Surrogate-model predictions for materials that may not exist (not simulated directly)

crystal  symmetry  method  hole effective mass along [001] [m_e]
CrTa2O5N  Cmmm, orthorhombic  ML-r2SCAN+U  2.88